Q: What does an ML model of a dielectric-dependent hybrid + SOC give for β-In0.5Ga1.5O3/β-Ga2O3 on β-Al0.75In0.25GaO3(001) (remark: this method failed a lab check)?
A: The valence band offset (β-In0.5Ga1.5O3 relative to β-Ga2O3) is 0.12 eV.

Q: What does an ML model of a dielectric-dependent hybrid + SOC give for the barium stannate–LaIn0.5Ga0.5O3 heterointerface (substrate: PbSnO3(001)) (remark: this method failed a lab check)?
A: The valence band offset (BaSnO3 relative to LaGa0.5In0.5O3) is -0.53 eV.

Q: What does an ML model of a dielectric-dependent hybrid + SOC give for β-Al0.75Ga1.25O3/β-Al0.5In0.25Ga1.25O3 on β-Al1.5Ga0.5O3(001) (remark: this method failed a lab check)?
A: The valence band offset (β-Al0.75Ga1.25O3 relative to β-Al0.5In0.25Ga1.25O3) is -0.20 eV.

Task: estimate the ML model of a dielectric-dependent hybrid + SOC result for the β-Al0.5In0.25Ga1.25O3–β-Ga1.25Al0.75O3 heterointerface (substrate: β-Al0.75In0.5Ga0.75O3(−201)) (remark: this method failed a lab check).
Answer: valence band offset (β-Al0.5In0.25Ga1.25O3 relative to β-Al0.75Ga1.25O3) 0.20 eV

Q: What does an ML model of a dielectric-dependent hybrid + SOC give for the β-Ga0.5Al1.5O3–β-Al0.25In0.25Ga1.5O3 heterointerface (substrate: β-Ga2O3(010)) (remark: this method failed a lab check)?
A: The valence band offset (β-Al1.5Ga0.5O3 relative to β-Al0.25In0.25Ga1.5O3) is -0.14 eV.

Task: estimate the ML model of a dielectric-dependent hybrid + SOC result for the BiLu0.5Al0.5O3–barium titanate heterointerface (substrate: YAlO3(001)) (remark: this method failed a lab check).
Answer: valence band offset (BiAl0.5Lu0.5O3 relative to BaTiO3) 0.67 eV

Q: What does an ML model of a dielectric-dependent hybrid + SOC give for β-Al0.75In0.25GaO3/β-Al0.5In0.25Ga1.25O3 on β-Ga2O3(010) (remark: this method failed a lab check)?
A: The valence band offset (β-Al0.75In0.25GaO3 relative to β-Al0.5In0.25Ga1.25O3) is -0.08 eV.

Q: What does an ML model of a dielectric-dependent hybrid + SOC give for the Na0.5K0.5TaO3–BiY0.5Al0.5O3 heterointerface (substrate: K0.5Ag0.5Ta0.75Sb0.25O3(001)) (remark: this method failed a lab check)?
A: The valence band offset (K0.5Na0.5TaO3 relative to BiAl0.5Y0.5O3) is -0.62 eV.

Q: What does an ML model of a dielectric-dependent hybrid + SOC give for the La0.5Y0.5Al0.5In0.5O3–Sr0.5Ba0.5TiO3 heterointerface (substrate: BiScO3(001)) (remark: this method failed a lab check)?
A: The valence band offset (La0.5Y0.5Al0.5In0.5O3 relative to Ba0.5Sr0.5TiO3) is -0.51 eV.

Q: What does an ML model of a dielectric-dependent hybrid + SOC give for the Ba0.5Pb0.5Hf0.25Ge0.75O3–PbTi0.75Hf0.25O3 heterointerface (substrate: KTaO3(001)) (remark: this method failed a lab check)?
A: The valence band offset (Ba0.5Pb0.5Hf0.25Ge0.75O3 relative to PbHf0.25Ti0.75O3) is -0.49 eV.

Q: What does an ML model of a dielectric-dependent hybrid + SOC give for β-AlIn0.25Ga0.75O3/β-In0.25Ga1.75O3 on β-Al0.5Ga1.5O3(−201) (remark: this method failed a lab check)?
A: The valence band offset (β-AlIn0.25Ga0.75O3 relative to β-In0.25Ga1.75O3) is -0.20 eV.

Task: estimate the ML model of a dielectric-dependent hybrid + SOC result for the β-Ga0.75Al1.25O3–β-Ga1.5Al0.5O3 heterointerface (substrate: β-Al1.25In0.5Ga0.25O3(001)) (remark: this method failed a lab check).
Answer: valence band offset (β-Al1.25Ga0.75O3 relative to β-Al0.5Ga1.5O3) -0.21 eV